Calculated results with some random noise added

formula  system  method  acceptor ionization energy (0/-) [eV]
m-HfO2  Ti_Hf  approximate HSE06  3.7